triclinic Cs₄CrIn₃Te₈O₃₂ (P1̄, no. 2) was studied in ML-r2SCAN shifted to the HSE06 gap, where its η_max of an ideal 0.5 μm thick solar cell (direct transitions only) equals 3.1 %. orthorhombic Ra₂GePuO₆ (Fmmm, no. 69) was studied in ML-r2SCAN+U shifted to the HSE06 gap, where its η_max of an ideal 0.5 μm thick solar cell (direct transitions only) equals 1.7 %. trigonal CsSrInCl₆ (P3̄1c, no. 163) was studied in ML-r2SCAN+rVV10 shifted to the HSE06 gap, where its η_max of an ideal 0.5 μm thick solar cell (direct transitions only) equals 0.0 %. monoclinic Ca₂MgUO₆ (P2₁/c, no. 14) was studied in ML-r2SCAN shifted to the HSE06 gap with spin–orbit coupling, where its η_max of an ideal 0.5 μm thick solar cell (direct transitions only) equals 0.2 %. Within ML-r2SCAN shifted to the HSE06 gap, orthorhombic BaBe₂Ge₂O₇ (Pmn2₁, no. 31) is found to have a η_max of an ideal 0.5 μm thick solar cell (direct transitions only) of 0.0 %. Ba24Sr7PbO32 (R3m) was studied in ML-r2SCAN shifted to the HSE06 gap, where its η_max of an ideal 0.5 μm thick solar cell (direct transitions only) equals 0.6 %. orthorhombic Y₂TiO₅ (Cmc2₁, no. 36) was studied in ML-r2SCAN shifted to the HSE06 gap, where its η_max of an ideal 0.5 μm thick solar cell (direct transitions only) equals 0.0 %. Within ML-r2SCAN shifted to the HSE06 gap, rhombohedral Ba₂SrZn₃F₁₂ (R3̄m, no. 166) is found to have a η_max of an ideal 0.5 μm thick solar cell (direct transitions only) of 0.0 %. monoclinic Fe₃As₂(PO₄)₄ (C2/m, no. 12) was studied in ML-r2SCAN shifted to the HSE06 gap, where its η_max of an ideal 0.5 μm thick solar cell (direct transitions only) equals 0.8 %. Within ML-r2SCAN shifted to the HSE06 gap, monoclinic CaHg₃O₂ (C2/m, no. 12) is found to have a η_max of an ideal 0.5 μm thick solar cell (direct transitions only) of 12.3 %. Within ML-r2SCAN+U shifted to the HSE06 gap, Li2CeMoF8 (P-1) is found to have a η_max of an ideal 0.5 μm thick solar cell (direct transitions only) of 0.1 %. monoclinic PaICl₆ (P2₁/m, no. 11) was studied in ML-r2SCAN+rVV10 shifted to the HSE06 gap, where its η_max of an ideal 0.5 μm thick solar cell (direct transitions only) equals 3.6 %. RbZnRhF6 (P1) was studied in ML-r2SCAN shifted to the HSE06 gap, where its η_max of an ideal 0.5 μm thick solar cell (direct transitions only) equals 0.0 %. Within ML-r2SCAN+rVV10 shifted to the HSE06 gap, trigonal BeZnTe₂ (P3m1, no. 156) is found to have a η_max of an ideal 0.5 μm thick solar cell (direct transitions only) of 5.0 %. hexagonal Pd₄OCl₆ (P6₃mc, no. 186) was studied in ML-r2SCAN shifted to the HSE06 gap, where its η_max of an ideal 0.5 μm thick solar cell (direct transitions only) equals 9.8 %. BeSe (F-43m) was studied in ML-r2SCAN shifted to the HSE06 gap, where its η_max of an ideal 0.5 μm thick solar cell (direct transitions only) equals 0.0 %. Ca8Sn2BSeNO16 (C2/c) was studied in ML-r2SCAN+rVV10 shifted to the HSE06 gap, where its η_max of an ideal 0.5 μm thick solar cell (direct transitions only) equals 0.0 %. Within ML-r2SCAN+rVV10 shifted to the HSE06 gap, C20H22As4S6 (P-1) is found to have a η_max of an ideal 0.5 μm thick solar cell (direct transitions only) of 8.9 %. tetragonal Ca₃CoAlZr₂SiO₁₂ (I4̄2d, no. 122) was studied in ML-r2SCAN+U shifted to the HSE06 gap, where its η_max of an ideal 0.5 μm thick solar cell (direct transitions only) equals 0.8 %. monoclinic Sr₃P₃N₇ (P2/c, no. 13) was studied in ML-r2SCAN shifted to the HSE06 gap, where its η_max of an ideal 0.5 μm thick solar cell (direct transitions only) equals 0.0 %. Within ML-r2SCAN+rVV10 shifted to the HSE06 gap, Mg3SbP (Pnma) is found to have a η_max of an ideal 0.5 μm thick solar cell (direct transitions only) of 18.2 %. tetragonal Rb₂AuCl₅ (I4mm, no. 107) was studied in ML-r2SCAN+rVV10 shifted to the HSE06 gap, where its η_max of an ideal 0.5 μm thick solar cell (direct transitions only) equals 21.7 %. Cs2RbSb3S6 (Cmce) was studied in ML-r2SCAN+rVV10 shifted to the HSE06 gap, where its η_max of an ideal 0.5 μm thick solar cell (direct transitions only) equals 10.1 %. monoclinic Rb₄AmF₁₀ (C2/m, no. 12) was studied in ML-r2SCAN shifted to the HSE06 gap, where its η_max of an ideal 0.5 μm thick solar cell (direct transitions only) equals 2.6 %.